Surrogate-model predictions

Compound	Space group	Case	Functional	Remark	Result
Ge	-	tin–nitrogen complex (Sn_{Ge}–Nᵢ)	ML-predicted DFT-HSE06	shallow levels aren't counted	(1+/0) charge transition level above the VBM 0.29 eV
h-BN	P6₃/mmc	carbon–lanthanum complex (C_{N}–La_{B})	ML-estimated DFT-HSE06	shallow levels aren't counted	(0/1-) charge transition level above the VBM 3.34 eV
zinc-blende SiGe	F-43m	silicon vacancy paired with a vanadium interstitial defect, an ordered alloy	ML-predicted DFT-HSE06	shallow levels aren't counted	(1-/2-) charge transition level above the VBM 1.05 eV
cubic BAs	F-43m	nitrogen–nitrogen complex (Nᵢ–Nᵢ)	surrogate DFT-HSE06	shallow levels aren't counted	(0/2-) charge transition level above the VBM 1.71 eV
Si	-	germanium–chlorine complex (Ge_{Si}–Clᵢ)	ML-DFT-HSE06	shallow levels aren't counted	(1+/0) charge transition level above the VBM 1.07 eV
monoclinic HfO2	P21/c	Br on O's site next to Fe on Hf's site	ML-estimated DFT-HSE06	shallow levels aren't counted	(0/1-) charge transition level above the VBM 2.99 eV
rutile SnO₂	-	potassium–zinc complex (K_{Sn}–Zn_{Sn})	ML-predicted DFT-HSE06	shallow levels aren't counted	(4-/5-) charge transition level above the VBM 2.75 eV
α-quartz SiO₂	P3₂21	cadmium–strontium complex (Cd_{Si}–Sr_{Si})	ML-estimated DFT-HSE06	shallow levels aren't counted	(3-/4-) charge transition level above the VBM 4.64 eV
3C-SiC	F-43m	copper–fluorine complex (Cuᵢ–Fᵢ)	ML-estimated DFT-HSE06	shallow levels aren't counted	(2+/0) charge transition level above the VBM 0.37 eV
monoclinic HfZrO₄	Pc	magnesium–vacancy complex (Mg_{Hf}–V_{Hf}), an ordered alloy	ML-DFT-HSE06	shallow levels aren't counted	(2-/3-) charge transition level above the VBM 2.03 eV
hexagonal La₂O₃	P-3m1	vacancy–sodium complex (V_{O}–Naᵢ)	estimated DFT-HSE06	shallow levels aren't counted	(1+/1-) charge transition level above the VBM 4.77 eV
α-Al₂O₃	R-3c	lithium–scandium complex (Li_{Al}–Sc_{Al})	ML-DFT-HSE06	shallow levels aren't counted	(1-/2-) charge transition level above the VBM 1.62 eV